junction between GaAs and InxAl1−xAs (x = 0.125), pseudomorphic on InP(110) | ML-HSE06 with spin–orbit coupling (remark: this method failed a lab check) | conduction band discontinuity ΔEc (positive if higher in the second layer) 0.75 eV
a-ZrO2 with a largely disordered Hf3Ni overlayer | ML-r²SCAN (remark: a learned potential made the glass; this method failed a lab check) | WF_eff 3.62 eV
Zn4Sn5N [R-3m, no. 166] | ML-r2SCAN+rVV10 | modulus of rigidity 22.9 GPa
MgLi3Ge5 (010) surface [Amm2, no. 38] | ML-r²SCAN | r2SCAN-calculated adsorption energy E_ads for NH2 -0.72 eV
CaNbO2N [Pmc21] | ML-HSE06 | estimated electronic band gap 2.81 eV
amorphous Al69Si19Zr12 oxide | ML-r2SCAN+rVV10 (remark: a learned potential made the glass) | density 3.33 g cm⁻³
glassy (B2O3)0.77(La2O3)0.13(Al2O3)0.1 | ML-r²SCAN (remark: a learned potential made the glass) | ε(0) 6.69
TiAgPS5 [P-1, no. 2], vacancy on the sulfur sublattice, in the growth that favours it most | ML-r2SCAN+rVV10 with HSE06 band edges (remark: further charges may be stable) | formation energy (EF = Eg/2) 0.94 eV
VAg3Te3S [R3m, no. 160] | ML-r2SCAN and r2SCAN+rVV10 | total (electronic + ionic) dielectric constant 8.5
CaS2Hf2N2 [C2/c, no. 15], neutral vacancy on the sulfur sublattice, S-rich | ML-r²SCAN | E_form 4.74 eV
AgHfRbTeSe2 [Cmcm, no. 63] | ML-HSE06 | estimated electronic band gap 0.66 eV
Au2Pd3Zr3 (010) surface [Pbam, no. 55] | ML-r²SCAN | workfunction 4.20 eV
AlScCa (001) surface [P4/nmm, no. 129] | ML-r²SCAN | workfunction 2.56 eV
Tl5Gd3O12 [P-3m1] | ML-r²SCAN | estimated electronic band gap 0.52 eV
a-Sc0.7Ti0.3O1.65/4H-SiC gate stack | ML-r2SCAN with hybrid band edges (remark: a learned potential made the glass; this method failed a lab check) | electron tunneling barrier 0.05 eV
GaBi3Ba4O12 [Im-3m, no. 229] | ML-r2SCAN+U | unscreened plasma frequency 2.40 eV